Estimates from a network trained on simulations

According to ML-r2SCAN+rVV10, Sr2PdPt3Bi4 (space group P-4m2) has an imaginary part of the dielectric constant due to interband transitions at 1 eV of 29.5.